crystal	space group	theory	reflectance at 550 nm [%]
trigonal PdIn₂	P3̄m1, trigonal	ML-r2SCAN	66
monoclinic PtNb₂Se₆	C2/m, monoclinic	ML-r²SCAN+rVV10	37
trigonal Be₂Nb₇	P3̄1m, trigonal	ML-r2SCAN	61
tetragonal IrCo₃Fe₄	P4/mmm, tetragonal	ML-r2SCAN	53
La3Mg20Ni4Pt6O2	P42/mnm	ML-r2SCAN	60
monoclinic YZnSiAu	C2/c, monoclinic	ML-r2SCAN	51
monoclinic CuRh₆Sr₂Si	C2/m, monoclinic	ML-r2SCAN	60
Y4N2Ge	C2/m	ML-r2SCAN	35
cubic vanadium nitride (VN)	Fm3̄m, cubic	ML-r2SCAN	54
orthorhombic In₂Pt₅Si₂	Cmce, orthorhombic	ML-r2SCAN	53
orthorhombic NiRu₂Ge	Fmmm, orthorhombic	ML-r2SCAN	63
LaMg9Ge2Pd8Rh3	Immm	ML-r2SCAN	57
orthorhombic CaCu	Pmmn, orthorhombic	ML-r2SCAN	68
orthorhombic Ni₃Ga₄Sc₁₆Ge₉	Cmm2, orthorhombic	ML-r2SCAN	48
tetragonal Pd₁₆Bi₂Sn₂Cu₂InMn	I4/mmm, tetragonal	ML-r2SCAN	61
tetragonal Zn₄SrBa₃	P4/mmm, tetragonal	ML-r2SCAN	62